{"formula": "Pd (111)/ML Sb₂Te₃ junction", "xc": "ML-r²SCAN+rVV10 with HSE06 band edges", "remark": "this method failed a lab check", "electron barrier height [eV]": 0.0}
{"formula": "hibonite (calcium hexaaluminate)", "case": "(101̄2) surface, from the bulk band edges", "xc": "ML-r²SCAN", "IP [eV]": 6.2}
{"formula": "Cu₂SiTe₃", "sg": "Cc, no. 9", "case": "neutral Si vacancy defect, Si-rich growth conditions", "xc": "ML-r²SCAN", "energy of formation [eV]": 0.9}
{"formula": "fcc Co (110)/tetragonal CdZnTe₂ (100) [zincblende (110)] contact", "xc": "ML-r²SCAN+rVV10 with HSE06 band edges", "remark": "this method failed a lab check", "electron barrier height [eV]": 0.5}
{"formula": "LiSrTa₂O₆(ORb)", "sg": "Ama2, no. 40", "xc": "ML-HSE", "optical dielectric constant": 3.8}
{"formula": "Li3Zr12Mg8N8", "sg": "Immm", "xc": "ML-r²SCAN", "bulk modulus B0 [GPa]": 92}
{"formula": "Ca2ZrSnO6", "sg": "Pca21", "xc": "ML-r²SCAN", "optical dielectric constant": 3.9}
{"formula": "Co8Ir", "sg": "R-3", "case": "(01-15) surface", "xc": "ML-r²SCAN+rVV10", "E_surf [J/m2]": 2.8}
{"formula": "Ta₀.₅₂B₀.₄₈ glass", "xc": "ML-r²SCAN", "remark": "a learned potential made the glass; the modulus is about 15% above a fully relaxed glass's", "elastic modulus (E) [GPa]": 287}
{"formula": "V₂Te₃", "sg": "C2/m, no. 12", "xc": "ML-HSE", "estimated band gap [eV]": 0.0}
{"formula": "Li₁₄Sn₂Te₉", "sg": "P1̄, no. 2", "xc": "ML-r²SCAN+rVV10", "me* [m0]": 0.6}
{"formula": "TiTaVCo3Ge2Bi", "sg": "Cm", "case": "(100) surface", "xc": "an ML model of the study of adsorption in HSE06+D4 (starting from r²SCAN+rVV10's structures)", "adsorption energy ΔE_H calculated with HSE06+D4 [eV]": -1.1}
{"formula": "CsCaCuH₄", "sg": "P2₁/m, no. 11", "xc": "ML-HSE", "optical dielectric constant": 3.5}
{"formula": "Sc₆As₅Se", "sg": "C2/m, no. 12", "xc": "ML-r²SCAN", "bulk modulus B0 [GPa]": 91}
{"formula": "a-SiO₂/a-HfO₂ (oxide layer: 75% Sr + 25% Hg)", "xc": "ML-r²SCAN", "remark": "a learned potential made the glass; this method failed a lab check; the HfO2 is largely crystalline", "change in threshold voltage [V]": -1.20}
{"formula": "P63/mmc Ti2AlC(0001) on Pm-3m MgPd(110)", "xc": "ML-r²SCAN+rVV10", "remark": "this method failed a lab check", "ideal work of separation (W_sep) [J/m2]": 3.4}
{"formula": "silicon calcium oxynitride glass (Ca/(Si+Ca) = 0.5, N/(N+O) = 0.32)", "xc": "ML-r²SCAN+rVV10", "remark": "a learned potential made the glass", "elastic modulus (E) [GPa]": 97}
{"formula": "NaNi₂IO₆", "sg": "R3̄, no. 148", "xc": "ML-r²SCAN+rVV10", "bulk modulus B0 [GPa]": 77}
{"formula": "CsLi₂K₂ScF₈", "sg": "P2₁/c, no. 14", "xc": "ML-r²SCAN", "optical dielectric constant": 2.1}
{"formula": "Zn₃H₂At₄", "sg": "Fdd2, no. 43", "xc": "ML-HSE", "estimated band gap [eV]": 2.9}
{"formula": "ordered Hf₀.₇₅Zr₀.₂₅O₂", "sg": "Pnnn, no. 48", "case": "single Zr ↔ Hf site swap, charge: 0", "xc": "ML-r²SCAN", "antisite pair formation energy (nearby sites) [eV]": 0.0}
{"formula": "Ni2CuZn8", "sg": "C2/m", "xc": "ML-r²SCAN", "estimated band gap [eV]": 0.0}
{"formula": "Sr2ZnPaO6", "sg": "I4/m", "case": "(101) surface", "xc": "ML-r²SCAN", "WF [eV]": 5.1}
{"formula": "Ga₀.₅Te₀.₄₂In₀.₀₈ glass", "xc": "ML-r²SCAN", "remark": "a learned potential made the glass", "static relative permittivity": 20}